ML estimates (not simulated directly).

ML-r²SCAN+rVV10 with HSE06 band edges gives Al_Sn in tetragonal Zn2SnSe4 (No. 82) (remark: further charges may be stable) a (0/−) CTL above the VBM of 0.2 eV.
ML-HSE06 predicts that Nb_Hf in monoclinic Hf3O3N2 (No. 8) (remark: further charges may be stable) has a (0/−) CTL above the VBM of 3.5 eV.
ML-r²SCAN with HSE06 band edges gives Eu_Y in monoclinic Y3ONSe2 (No. 12) (remark: further charges may be stable) a (0/−) CTL above the VBM of 1.8 eV.
ML-HSE06 predicts that V_N in tetragonal ZnAl2ZrN4 (No. 121) (remark: further charges may be stable) has a (0/−) CTL above the VBM of 3.7 eV.
ML-r²SCAN with HSE06 band edges gives Ir_Mg in orthorhombic Mg2SiO4 (No. 74) (remark: further charges may be stable) a (0/−) CTL above the VBM of 5.4 eV.
ML-r²SCAN+rVV10 with HSE06 band edges predicts that N_Te in orthorhombic Sr2BiInTe5 (No. 36) (remark: further charges may be stable) has a (0/−) CTL above the VBM of 0.1 eV.
ML-r²SCAN with HSE06 band edges gives Si_Al in monoclinic Al2Se3 (No. 9) (remark: further charges may be stable) a (0/−) CTL above the VBM of 2.0 eV.
ML-HSE06 gives V_Y in tetragonal Cs3LaY2Pb2S8 (No. 139) (remark: further charges may be stable) a (0/−) CTL above the VBM of 0.2 eV.
ML-HSE06 gives N_O in orthorhombic GeO2 (No. 60) (remark: further charges may be stable) a (0/−) CTL above the VBM of 2.8 eV.
ML-r²SCAN with HSE06 band edges predicts that Si on N's site in Mg4P6N12S (I-43m) (remark: further charges may be stable) has a (0/−) CTL above the VBM of 4.0 eV.
ML-HSE06 gives V_Zr in triclinic ZrMo8O26 (No. 1) (remark: further charges may be stable) a (0/−) CTL above the VBM of 1.6 eV.
ML-r²SCAN with HSE06 band edges gives N_Te in trigonal BaGeTeO6 (No. 149) (remark: further charges may be stable) a (0/−) CTL above the VBM of 2.5 eV.
ML-HSE06 gives W_Nb in orthorhombic Ag3NbSe2S2 (No. 35) (remark: further charges may be stable) a (0/−) CTL above the VBM of 2.1 eV.
ML-HSE06 gives Ge_Sb in half-Heusler TaRuSb (remark: further charges may be stable) a (0/−) CTL above the VBM of 0.0 eV.
ML-DD-RSH-CAM predicts that Ca on As's site in LiCaAsO4 (Cmcm) (remark: further charges may be stable) has a (0/−) CTL above the VBM of 4.1 eV.
ML-DD-RSH-CAM gives La on Ga's site in Ag2BiGaS4 (I-4) (remark: further charges may be stable) a (0/−) CTL above the VBM of 2.0 eV.